Estimated by a model fitted to DFT

surrogate r2SCAN+rVV10 predicts that cubic GaP(110) on a tetragonal AgAlTe₂(101) substrate has a W_sep of 0.59 J/m^2.
surrogate r2SCAN+rVV10 predicts that orthorhombic Pd₃B(010) on a tetragonal FePt(101) substrate has a W_sep of 2.75 J/m^2.
surrogate r2SCAN+rVV10 predicts that TiSi₂(001) (Cmcm) on a trigonal BaMg₂P₂(101̄1) substrate (remark: this method failed a lab check: work of separation) has a W_sep of 1.04 J/m^2.
surrogate r2SCAN+rVV10 predicts that tetragonal Ta₅Ge₃(110) on a cubic Pb(100) substrate has a W_sep of 2.1 J/m^2.
surrogate r2SCAN+rVV10 gives orthorhombic BaGeO₃(001) on an orthorhombic TaVO₅(101) substrate a W_sep of 0.58 J/m^2.
surrogate r2SCAN+rVV10 predicts that orthorhombic Pd₂B(101) on a hexagonal LaGa₂(101̄1) substrate has a W_sep of 2.58 J/m^2.
surrogate r2SCAN+rVV10 predicts that the MoO₂(1̄01)–Zr(0001) interface (remark: this method has passed no lab check, and failed one on pairs that react) has a W_sep of 3.96 J/m^2.
surrogate r2SCAN+rVV10 predicts that orthorhombic SiSe₂(010) on a cubic CuI(110) substrate has a W_sep of 0.16 J/m^2.
surrogate r2SCAN+rVV10 gives hexagonal AuSn(0001) on a cubic Ti₃InN(111) substrate a W_sep of 2.64 J/m^2.
surrogate r2SCAN+rVV10 predicts that Fm-3m Ir(110) on P63/mmc PdTe(0001) has a W_sep of 3.34 J/m^2.
surrogate r2SCAN+rVV10 gives cubic BaZrO₃(110) on a tetragonal PbTiO₃(100) substrate a W_sep of 2.02 J/m^2.
surrogate r2SCAN+rVV10 gives rhombohedral Y₂C(101̄4) on a cubic NdPt₂(110) substrate a W_sep of 2.94 J/m^2.
surrogate r2SCAN+rVV10 predicts that orthorhombic Ca₂Sn(100) on a HfO₂(001) (Pbca) substrate has a W_sep of 1.28 J/m^2.
surrogate r2SCAN+rVV10 gives I4/mmm Pt2Si(112) on I41md NbP(101) a W_sep of 2.84 J/m^2.
surrogate r2SCAN+rVV10 predicts that cubic BN(110) on a cubic CsF(100) substrate has a W_sep of 0.36 J/m^2.
surrogate r2SCAN+rVV10 gives hexagonal MgB₂(101̄1) on a rhombohedral KErS₂(101̄4) substrate (remark: this method failed a lab check: work of separation) a W_sep of 0.94 J/m^2.
surrogate r2SCAN+rVV10 predicts that hexagonal Os(101̄1) on a hexagonal TaSi₂(0001) substrate has a W_sep of 5.78 J/m^2.
surrogate r2SCAN+rVV10 predicts that trigonal MgBr₂(0001) on an orthorhombic ZnCl₂(010) substrate has a W_sep of 0.17 J/m^2.
surrogate r2SCAN+rVV10 predicts that Im-3m Mo(100) on P6/mmm TaB2(10-12) has a W_sep of 5.84 J/m^2.
surrogate r2SCAN+rVV10 predicts that Fm-3m Pb(110) on Fd-3m Ge(110) (remark: this method failed a lab check: work of separation) has a W_sep of 1.31 J/m^2.
surrogate r2SCAN+rVV10 gives P-3m1 PdTe2(0001) on Fm-3m Al(110) a W_sep of 1.11 J/m^2.
surrogate r2SCAN+rVV10 gives tetragonal MoO₂(101) on a tetragonal Pd₄Se(110) substrate a W_sep of 2.16 J/m^2.
surrogate r2SCAN+rVV10 predicts that Imm2 Cu2SnTe3(010) on P42/mnm TaO2(100) has a W_sep of 0.26 J/m^2.
surrogate r2SCAN+rVV10 predicts that hexagonal NbB₂(112̄0) on a tetragonal WSi₂(001) substrate has a W_sep of 3.64 J/m^2.
surrogate r2SCAN+rVV10 predicts that P6/mmm NbAu2(10-10) on P-62m Pd2Si(11-21) has a W_sep of 3.88 J/m^2.
surrogate r2SCAN+rVV10 gives P63mc BeO(0001)B on R-3m KLaTe2(0001) a W_sep of 0.43 J/m^2.
surrogate r2SCAN+rVV10 gives Fm-3m Pb(100) on R-3m RbLaO2(10-14) (remark: this method failed a lab check: work of separation) a W_sep of 0.51 J/m^2.
surrogate r2SCAN+rVV10 predicts that hexagonal Hf₃Al₃C₅(0001) on a tetragonal Ta₂B(101) substrate has a W_sep of 3.83 J/m^2.
surrogate r2SCAN+rVV10 predicts that P63/mmc Ti3Al(0001) on P63/mmc V2GaC(0001) has a W_sep of 5.16 J/m^2.
surrogate r2SCAN+rVV10 predicts that I41/amd Sn(110) on Fd-3m LaMg2(110) has a W_sep of 2.21 J/m^2.
surrogate r2SCAN+rVV10 predicts that trigonal HfTe₂(0001) on a cubic Na(110) substrate has a W_sep of 0.86 J/m^2.
surrogate r2SCAN+rVV10 predicts that Cmce CoGe2(110) on Fm-3m Cs2GeF6(111) (remark: this method failed a lab check: work of separation) has a W_sep of 0.4 J/m^2.